Neural-network predictions for real and hypothetical materials:

According to ML-r2SCAN+rVV10 with HSE06 band edges, the cubic FeS₂(100)/cubic Cu₃TaSe₄(100) interface has a valence-band offset (FeS₂ minus Cu₃TaSe₄) of -0.37 eV.